Predictions of a model fitted to DFT for materials that may not exist

According to ML-r2SCAN+rVV10, a-Ge$_{39}$Sb$_{10}$P$_{51}$ (at.%) (remark: a learned potential made the glass) has a formation energy of 0.1 eV/atom.

At the ML-r2SCAN+D3 level, a-Ge$_{80}$Sb$_{20}$ (remark: a learned potential made the glass) shows a formation energy of -0.1 eV/atom.

At the ML-r2SCAN with HSE06 band edges level, the barium monosilicide/gallium nitride (0001) contact (remark: this method failed a lab check) shows an electron barrier of 0.3 eV.

According to ML-r²SCAN, amorphous Zr43Hf33Al24 oxide (remark: a learned potential made the glass) has a static dielectric constant of 19.

At the ML-r2SCAN+U+rVV10 level, Ba$_{4}$ZnScOsWO$_{12}$ [P4/mmm] shows an estimated band gap of 1.0 eV.

At the ML-r²SCAN level, the ScZn$_{2}$SbHN$_{7}$(110) surface [Pmn2$_{1}$] shows an ionization potential of 5.3 eV.

According to ML-r2SCAN+rVV10, the P2$_{1}$/c bismuth oxide (11$\bar{1}$)/R32 trinickel diselenide (10$\bar{1}$1) interface (remark: this method failed a lab check) has a work of separation of 0.7 J/m².

According to ML-r2SCAN+rVV10, the R$\bar{3}$ zinc metatitanate (0001)/I4$_{1}$/a niobium dioxide (100) interface (remark: this method failed a lab check) has a work of separation of 1.1 J/m².